Values estimated by a neural network for known or invented materials:

With ML-r2SCAN meta-GGA, we obtain for AsC2V4Zn (P-6m2, #187) a bulk elastic modulus of 188 GPa. Calculations on a neutral vanadium monovacancy in O5TiV (C2/c, #15) (V-rich) with ML-r²SCAN+U yield a ΔEf of 11.3 eV.